Surrogate-model predictions

ML-predicted HSE06 run on zinc-blende AlAs (F-43m), nearest-neighbour pair of substitutional La on the Al site and one Ga atom in place of a host Al atom finished: complex binding energy, Ga_Al(0) + La_Al(0) → Ga_Al–La_Al(0) = 0.05 eV
surrogate HSE06 run on Si2N2O (Cmc21), nearest-neighbour pair of a single Sn atom replacing Si and Lu at a site normally held by Si (remark: shallow levels aren't counted) finished: +1/0 level relative to the VBM = 0.54 eV
surrogate HSE06 run on bixbyite In2O3 (Ia-3), Sn substituting for In and a single In atom replacing O on neighbouring sites (remark: shallow levels aren't counted) finished: thermodynamic charge transition level (+2/+1) from the valence band = 1.7 eV
ML-HSE06 run on theta-Al2O3 (C2/m), Lu substituting for Al next to substitutional K on the Al site finished: binding energy of the complex formed via K_Al(-2) + Lu_Al(0) → K_Al–Lu_Al(-2) = 0.18 eV
estimated HSE06 run on wurtzite GaN (P63mc), complex of a single Ga vacancy and one N atom in an interstitial position at nearest-neighbour separation (remark: shallow levels aren't counted) finished: energy of the 0/-1 transition below the conduction band bottom = 0.97 eV
surrogate HSE06 run on tungstenite (WS2) (P63/mmc), Be atom occupying a W site paired with substitutional Si on the W sublattice finished: equilibrium binding energy at the valence band's top = 0.68 eV
ML-predicted HSE06 run on 4H-SiC (P63mc), Be_Si-K_i pair finished: complex binding energy, Be_Si(-1) + K_i(+1) → Be_Si–K_i(0) = 1.18 eV
ML-HSE06 run on fluorite CaF2, F interstitial adjacent to a single Be atom replacing Ca finished: binding energy with the Fermi level at mid-gap = 0.56 eV
ML-HSE06 run on β-Si3N4, Zn substituting for Si next to the C-on-N substitution finished: binding energy with pair and constituents neutral = 2.07 eV
estimated HSE06 run on alpha-quartz SiO2, substitutional potassium on the silicon sublattice beside a boron atom occupying a silicon site finished: energy lowering upon pairing, B_Si(-1) + K_Si(-2) → B_Si–K_Si(-3) = 0.11 eV
surrogate r2SCAN run on quartz-type GeO2, vacancy-mediated Ga_O (V_O partner) with charge +1 finished: kinetic barrier to long-range diffusion = 3.15 eV
ML-estimated HSE06 run on LaAlO3 (R-3c), migration of interstitial gold, rhombohedral, charge +1 finished: hopping barrier for long-range diffusion = 1.14 eV
ML-HSE06 run on germanium, H_i-Na_i pair finished: fixed-charge binding energy (q = 0) = 0.84 eV
surrogate HSE06 run on InGaZnO4 (P2/m), nearest-neighbour configuration of one Ca atom in place of a host Zn atom and a single Be atom replacing In, an ordered alloy finished: binding energy of the complex formed via Be_In(0) + Ca_Zn(0) → Be_In–Ca_Zn(0) = 0.44 eV
ML-estimated HSE06 run on diamond cubic Si, complex of Sb at a site normally held by Si and Cu at an interstitial site at nearest-neighbour separation (remark: shallow levels aren't counted) finished: energy of the +2/+1 transition below the conduction band bottom = 0.51 eV
ML-predicted HSE06 run on w-AlN, As_N-Cr_i pair (remark: shallow levels aren't counted) finished: ε(0/-1) referenced to the valence band edge = 5.31 eV
ML-estimated HSE06 run on Hf0.5Zr0.5O2 in hafnia's polar orthorhombic form, with Hf and Zr in alternate (001) planes, 1NN complex of substitutional Zn on the Zr site with substitutional In on the Zr site finished: fixed-charge binding energy for In_Zr(0) + Zn_Zr(0) → In_Zr–Zn_Zr(0) = 0.78 eV
surrogate r2SCAN run on TiN, C_Ti–V_Ti complex, rock-salt finished: kinetic barrier to long-range diffusion = 3.53 eV
ML-predicted HSE06 run on cubic Sc2O3, nearest-neighbor pair of an In_Sc substitution and a Hf atom occupying a Sc site finished: binding energy (Fermi level at the conduction band's bottom) = -0.06 eV
ML-predicted HSE06 run on polar orthorhombic HfO2, nearest-neighbour configuration of Ta occupying one Hf site and one K atom in an interstitial position (remark: shallow levels aren't counted) finished: transition level above valence band (+1/0) = 4.86 eV
ML-HSE06 run on zinc-blende GaAs, 1NN complex of a single C atom replacing Ga with substitutional Ag on the Ga site finished: fixed-charge binding energy (q = -1) = 0.91 eV
ML-predicted HSE06 run on GaSb (F-43m), migration of interstitial S, zinc-blende, charge -2 finished: kinetic barrier to long-range diffusion = 1.2 eV
ML-estimated HSE06 run on monoclinic Ga2O3, B on Ga's site next to In on Ga's site finished: complex binding energy, B_Ga(+1) + In_Ga(0) → B_Ga–In_Ga(+1) = 0.16 eV
surrogate HSE06 run on cubic BN, Cl on the N site beside an Ag_B substitution (remark: shallow levels aren't counted) finished: transition level above valence band (+2/+1) = 0.3 eV